ML-r²SCAN gives amorphous SiO2/HfO2 with an oxide layer of 50% Ta and 50% Zr (remark: a learned potential made the glass; this method failed a lab check; the HfO2 is largely crystalline) a ΔVt of -0.115 V.
ML-r²SCAN+rVV10 gives Au(111) on NiSi2(110) (fluorite structure) (remark: this method failed a lab check) a work of interfacial separation per unit area of 2.27 J/m2.
ML-r²SCAN gives Nd2Cu3Ga5 in P-4m2 a rigidity modulus of 47.9 GPa.
ML-HSE06 predicts that amorphous Sb84Sc9La7 oxide (remark: a learned potential made the glass) has a predicted E_g (with band tails) of 3.64 eV.
ML-r²SCAN predicts that rhombohedral Ti2Cu4Ag2P3Pd in No. 160 has a formation energy from the elements of -0.40 eV per atom.
ML-r²SCAN+rVV10 gives rhombohedral PF3(0001) surface in No. 161 a surface energy per unit area of 0.07 J/m2.
ML-r²SCAN+rVV10 gives monoclinic Cs2SeS4 in No. 12 an electron effective mass m* of 0.87 m_0.
ML-r²SCAN with HSE06 band edges predicts that a substitutional Li impurity at the Ca site (LiCa) in orthorhombic CaRaO2 in No. 62 (at the chemical potential limit most favorable to the defect) (remark: further charges may be stable) has a formation energy (E_F = E_g/2) of -0.35 eV.